All values below are estimates from a machine-learned model of what the named method would give, not calculations or measurements. Some random noise has been added.

Entry for HfSiO4 in which a single Si vacancy has captured Pd at an interstitial site (remark: all defects neutral): ML-estimated HSE06 defect-pair binding energy = 9.1 eV.
For the Ag_Hf substitutional defect with Ga on the Zr sublattice as its nearest neighbour in Hf0.5Zr0.5O2 in hafnia's polar orthorhombic form, with Hf and Zr in alternate (001) planes, the neutral-pair binding energy (positive when the pair is more stable than its separate neutral parts) expected from ML-estimated HSE06 is 0.25 eV.
For Fe on a host lattice site in the first coordination shell of a single Cu interstitial in silicon, ML-estimated HSE06 gives the neutral-pair binding energy as about 1.9 eV.
If ML-estimated r2SCAN is used for a single Mn interstitial at the interface of Si(001) with an overlayer of Cr3Si (remark: an idealized interface), the resulting segregation energy per dopant atom is -2.8 eV.
As for the W(110)/baddeleyite-type HfO2(-111) interface after the addition of H at 10.3 atoms per nm² (remark: not checked against measurements), the work of separation after relaxation with ML-estimated r2SCAN comes out at 0.6 J/m2.
Method: ML-estimated r2SCAN; property: interfacial dopant segregation energy; structure: the O interstitial at the interface of amorphous Zr0.9Y0.1O1.95 on Si(001) (remark: an idealized interface; a learned potential made the glass); value: -1.87 eV.
[ML-estimated r2SCAN+rVV10] The work of separation after relaxation for the Ba(110)/CuAl2-type Ta2Si(112) junction incorporating Zr at a dose of 1.1e15 cm^-2 (remark: this method has passed no lab check, and failed one on pairs that react) is 1.50 J/m².
Density functional theory with ML-estimated HSE06 puts the neutral-interstitial binding energy for Si (Fd-3m) containing an interstitial Cr atom attached to the vacancy-dopant cluster As3V at 1.6 eV.
This section concerns the Ir(111)/MgWO4(010) (wolframite structure) boundary decorated with N impurities at 2.2e14 cm⁻² (remark: this method failed a lab check: a work of adhesion's change between two substrates), whose separation energy per unit area (after relaxation, impurity kept on the side that minimizes the energy) in ML-estimated r2SCAN+rVV10 is 0.6 J/m2.
For the nearest-neighbour configuration of C at an interstitial site and Zn at an interstitial site in quartz-type GeO2, the ML-estimated HSE06 defect-pair binding energy (all species neutral, positive for attraction) is 2.8 eV.
